Crystal, Space group, Functional, α at 589 nm (direct transitions only) [per μm]
triclinic Rb7YFe6O2(PO4)8, P-1, ML-r²SCAN+U shifted to the HSE06 gap, 0.0
BaTiRh6O12, P1, ML-r²SCAN shifted to the HSE06 gap, 0.1